Machine-learning estimates, not calculations

Calculations on TiSi2 (001) (Cmcm) grown on cubic Pd (110) with estimated r2SCAN+rVV10 yield an ideal work of separation of 4.5 J/m².

With estimated r2SCAN+rVV10, we obtain for orthorhombic ScSi (010) grown on hexagonal YSi2 (11-20) an ideal work of separation of 1.9 J/m².